AlAs0.8125P0.1875/In0.3125Al0.6875As heterojunction, coherently strained to (001)-oriented GaAs | ML-HSE06 + spin-orbit coupling (remark: this method failed a lab check) | conduction-band offset (In0.3125Al0.6875As minus AlAs0.8125P0.1875): 0.18 eV
Si0.25Ge0.75/Hg0.25Zn0.75S0.125Se0.875 heterojunction, coherently strained to (001)-oriented Si | ML-HSE06 + spin-orbit coupling (remark: this method failed a lab check) | conduction-band offset (Hg0.25Zn0.75S0.125Se0.875 minus Si0.25Ge0.75): -0.32 eV
In0.6875Al0.3125As0.5625P0.4375/AlAs heterojunction, coherently strained to (001)-oriented InP | ML-HSE06 + spin-orbit coupling (remark: this method failed a lab check) | conduction-band offset (AlAs minus In0.6875Al0.3125As0.5625P0.4375): 0.17 eV
Al0.1875Ga0.8125As/In0.5Al0.5P heterojunction, coherently strained to (001)-oriented Al0.0625Ga0.9375As | ML-HSE06 + spin-orbit coupling (remark: this method failed a lab check) | conduction-band offset (In0.5Al0.5P minus Al0.1875Ga0.8125As): 0.00 eV
In0.125Ga0.875As/GaAs0.75Sb0.25 heterojunction, coherently strained to (001)-oriented GaP | ML-HSE06 + spin-orbit coupling (remark: this method failed a lab check) | conduction-band offset (GaAs0.75Sb0.25 minus In0.125Ga0.875As): 0.03 eV
Si0.0625Ge0.9375/AlAs heterojunction, coherently strained to (001)-oriented Si0.625Ge0.375 | ML-HSE06 + spin-orbit coupling (remark: this method failed a lab check) | conduction-band offset (AlAs minus Si0.0625Ge0.9375): -0.20 eV
Zn0.625Cd0.375Se/ZnSe on Zn0.625Cd0.375Se(001) | ML-HSE06 + spin-orbit coupling (remark: this method failed a lab check) | conduction-band offset (ZnSe minus Zn0.625Cd0.375Se): 0.33 eV
Zn0.875Cd0.125Se/In0.625Ga0.375As heterojunction, coherently strained to (110)-oriented GaAs | ML-HSE06 + spin-orbit coupling (remark: this method failed a lab check) | conduction-band offset (In0.625Ga0.375As minus Zn0.875Cd0.125Se): -0.41 eV